Surrogate-model predictions for known or invented materials:

| Formula | Space group | Case | Functional | Remark | Result |
|---|---|---|---|---|---|
| trigonal O6Si2Zr | P-31m | - | ML-r2SCAN | - | electronic contribution to the dielectric constant 4.0 |
| orthorhombic CCo2GeTh | Cmcm | - | ML-PBEsol | - | predicted band-gap energy 0.0 eV |
| Ti2GaN(10-10) [P63/mmc]/CuGaSe2(110) [I-42d] stack | - | - | ML-r2SCAN+rVV10 with HSE06 band edges | this method failed a lab check | Schottky barrier height for electrons 0.4 eV |
| orthorhombic AlLuMgO4 | Pnma | - | ML-HSE06 | - | E_f -3.2 eV/atom |
| orthorhombic NiPd5(151) surface | Cmmm | - | ML-r2SCAN | - | electron work function 4.9 eV |
| triclinic K3Mo3O20Sb3Si2 | P-1 | - | ML-r2SCAN | - | predicted band-gap energy 3.0 eV |
| trigonal F6MgPtZn | P312 | - | ML-r2SCAN | - | conduction-band effective mass 6 m0 |
| triclinic As26Ga27N | P1 | silicon dopant on a gallium site (Si_Ga) | ML-r2SCAN with HSE06 band edges | further charges may be stable | charge-state transition level (+/0) referenced to the VBM 1.1 eV |
| orthorhombic SrN2·H2O(100) surface | Pnma | from the bulk band edges | ML-r2SCAN | - | ionization potential (IP) 5.1 eV |
| amorphous Hf0.76Nb0.17La0.07O2.05 | - | - | ML-r2SCAN with HSE06's shift | a learned potential made the glass; this method failed a lab check | predicted E_Tauc 4.5 eV |
| rhombohedral Co3Ga2MnTe2(11-26) surface | R-3m | - | ML-r2SCAN | - | electron work function 4.4 eV |
| a-ZrO2 covered by crystalline MoZr | - | - | ML-r2SCAN | a learned potential made the glass | unrelaxed work of separation 3.9 J m⁻² |
| Au2Bi/AlN(10-10) | - | - | ML-r2SCAN with HSE06 band edges | this method failed a lab check | Schottky barrier height for electrons 2.9 eV |
| monoclinic Bi3TaZn4(001) surface | Cm | - | ML-r2SCAN+rVV10 | - | electron work function 4.2 eV |
| CaSnO3/LaScO3 heterojunction, pseudomorphic on NaSbO3(001) | - | - | an ML model of a dielectric-dependent hybrid with spin–orbit coupling | this method failed a lab check | valence band discontinuity ΔEv (positive if higher in the first layer) -0.9 eV |
| tetragonal Ca3Cr3Cu7Ga3O19 | P-42m | - | ML-r2SCAN+U | without LO-TO splitting | top zone-centre optical mode 722 cm^-1 |
| monoclinic AlAs4Ca4Li | Cm | - | ML-HSE06 | - | predicted band-gap energy 1.4 eV |
| cubic AuNSc3 | Pm-3m | - | ML-r2SCAN | - | resistivity ρ at 300 K 43 μΩ-cm |
| hexagonal BeCO2Sc2(10-12) surface | P63mc | - | ML-r2SCAN | - | ionization potential (IP) 3.4 eV |
| tetragonal CaPbTe2 | P4/mmm | - | ML-r2SCAN | - | static dielectric constant 68 |
| tetragonal Al2MgO4 | P4122 | magnesium antisite on the aluminum site (Mg_Al) | ML-r2SCAN with HSE06 band edges | further charges may be stable | charge-state transition level (0/−) referenced to the VBM 1.6 eV |
| amorphous Si76La12Al7P5 oxide | - | - | ML-r2SCAN | a learned potential made the glass | static dielectric constant 5.8 |
| AgTaO3/SrSnO3 on K0.5Ag0.5TaO3(001) | - | - | an ML model of a dielectric-dependent hybrid with spin–orbit coupling | this method failed a lab check | valence band discontinuity ΔEv (positive if higher in the first layer) 1.2 eV |
| PtBi/Si(110), with segregated In | - | - | ML-r2SCAN with HSE06 band edges | this method failed a lab check | Schottky barrier height for electrons 0.7 eV |